Surrogate-model predictions

Formula; Theory; Remark; Result
Fm-3m zirconium nitride (100)/P63mc beryllium oxide (11-20); surrogate r²SCAN+rVV10; this method failed a lab check: work of separation; work of interfacial separation 2.3 J/m^2
P6/mmm titanium diboride (10-12)/Fm-3m titanium carbide (100); surrogate r²SCAN+rVV10; -; work of interfacial separation 4.2 J/m^2
strontium fluoride (110)–scandium (0001) interface; surrogate r²SCAN+rVV10; this method failed a lab check: a work of adhesion's change between two substrates; work of separation (WoS) 0.8 J/m^2
Pnnm nickel diantimonide (101)/P6/mmm hafnium diboride (10-11); surrogate r²SCAN+rVV10; -; work of interfacial separation 2.1 J/m^2
niobium nitride (001)–AgMg (110) interface; surrogate r²SCAN+rVV10; this method has passed no lab check, and failed one on pairs that react; work of separation (WoS) 1.4 J/m^2
P-421c Pd4Se(001) on Fd-3m Bi2Ru2O7(100); surrogate r²SCAN+rVV10; -; work of interfacial separation 2.1 J/m^2
Fdd2 Y3Ge5 (001)/P-3m1 MgAl2C2 (0001); surrogate r²SCAN+rVV10; this method failed a lab check: work of separation; work of interfacial separation 1.4 J/m^2
P63/mmc zirconium (0001)/Pm-3m lanthanum tristannide (110); surrogate r²SCAN+rVV10; -; work of interfacial separation 2.7 J/m^2
I4/mmm hafnium dihydride (101)/Im-3m tantalum (110); surrogate r²SCAN+rVV10; -; work of interfacial separation 3.8 J/m^2
Fm-3m aluminum (110)/P63/mmc dihafnium sulfide (0001); surrogate r²SCAN+rVV10; -; work of interfacial separation 3.4 J/m^2
P42/mnm tantalum dioxide (110)/C2/m Pt3Si (110); surrogate r²SCAN+rVV10; -; work of interfacial separation 1.9 J/m^2
Im-3m chromium (100)/Fm-3m diiridium phosphide (110); surrogate r²SCAN+rVV10; -; work of interfacial separation 4 J/m^2
Ag(001) on MoO3(100) (molybdite structure); surrogate r²SCAN+rVV10; this method failed a lab check: a work of adhesion's change between two substrates; work of separation (WoS) 0.9 J/m^2
Cmcm nickel monoboride (110)/I4/mcm pentatungsten trisilicide (100); surrogate r²SCAN+rVV10; -; work of interfacial separation 3.4 J/m^2
C2/m Ni3Sn4(100) on Im-3m Nb(100); surrogate r²SCAN+rVV10; -; work of interfacial separation 3.8 J/m^2
I4/mmm titanium trialuminide (112)/Pna21 zinc silicon nitride (010); surrogate r²SCAN+rVV10; this method failed a lab check: work of separation; work of interfacial separation 2.5 J/m^2
Fm-3m Al(110) on P-1 Te3SeO8(001); surrogate r²SCAN+rVV10; this method failed a lab check: work of separation; work of interfacial separation 0.6 J/m^2
P6/mmm titanium diboride (10-11)/I-42d cadmium tin arsenide (110); surrogate r²SCAN+rVV10; this method failed a lab check: work of separation; work of interfacial separation 1.7 J/m^2
Fm-3m cesium hexachlorostannate (110)/P-3m1 barium magnesium niobate (11-20); surrogate r²SCAN+rVV10; -; work of interfacial separation 0.6 J/m^2
Fm-3m zirconium carbide (100)/I4/mcm pentatantalum trisilicide (110); surrogate r²SCAN+rVV10; -; work of interfacial separation 3.1 J/m^2
P63/mmc Zr2N2S (0001)/Fm-3m cesium hexafluorogermanate (111); surrogate r²SCAN+rVV10; -; work of interfacial separation 0.3 J/m^2
Pnnm osmium diphosphide (101)/P63/mmc silver aluminate (10-10); surrogate r²SCAN+rVV10; -; work of interfacial separation 1.2 J/m^2
P-3m1 CaZn2P2 (10-11)/Pnma LaAsTe (001); surrogate r²SCAN+rVV10; -; work of interfacial separation 0.9 J/m^2
P63/mmc V2GaC (0001)/Immm cesium peroxide (010); surrogate r²SCAN+rVV10; this method failed a lab check: work of separation; work of interfacial separation 2.1 J/m^2
Fm-3m sodium telluride (110)/F-43m boron nitride (110); surrogate r²SCAN+rVV10; -; work of interfacial separation 0.5 J/m^2
I4/mmm indium (101)/Fm-3m nickel disilicide (111); surrogate r²SCAN+rVV10; -; work of interfacial separation 1.3 J/m^2
Pm-3n V3Sb(100) on Fd-3m Y2Ti2O7(100); surrogate r²SCAN+rVV10; this method failed a lab check: work of separation; work of interfacial separation 2 J/m^2
Pm-3m ZrRu (100)/P4/mmm TiAlN2 (001) [rock salt (100)]; surrogate r²SCAN+rVV10; -; work of interfacial separation 3.7 J/m^2
Pm-3n V3Sb (110)/Pnma lead bromide (100); surrogate r²SCAN+rVV10; this method failed a lab check: work of separation; work of interfacial separation 1.8 J/m^2
I-42d copper indium diselenide (101)/P63/mmc molybdenum disulfide (0001); surrogate r²SCAN+rVV10; -; work of interfacial separation 0.2 J/m^2
P4/mmm BaNb7O9(001) on Im-3m Ir3Ge7(110); surrogate r²SCAN+rVV10; -; work of interfacial separation 1.1 J/m^2
P6222 niobium disilicide (10-10)/Im-3m tantalum (110); surrogate r²SCAN+rVV10; -; work of interfacial separation 5.3 J/m^2